# Learned estimates of DFT results for known or invented materials (not simulated directly)

Crystal  Space group  Theory  Reflectance at 633 nm [%]
ZrRu2In  P4/mmm  ML-DFT-r2SCAN  48.2
Mn2ZrAl  Fm-3m  ML-DFT-r2SCAN  52.3
Mg6ScIn5SiAu2  P42/mcm  ML-DFT-r2SCAN  72.3
SrSc  Fd3̄m  ML-DFT-r2SCAN  59.4
CaIn₂Ge₂  P3̄m1  ML-DFT-r2SCAN  51.5
Ba₃Si₁₂Ni₇GePt₁₆  Cm  ML-DFT-r2SCAN  53.1
TaCo₂  P6₃/mmc  ML-DFT-r2SCAN  60.5
YAg2  Imma  ML-DFT-r2SCAN  70.0
La₆Hf₂Zr₇N₁₃  P3m1  ML-DFT-r2SCAN  61.5
ordered Sr₁.₅Ca₁.₅Cu₂Au₉  P31m  ML-DFT-r2SCAN  65.0
Mn4CoNi2Bi2P4  Pmmm  ML-DFT-r2SCAN  53.8
InRh₃Si₂  P6/mmm  ML-DFT-r2SCAN  59.9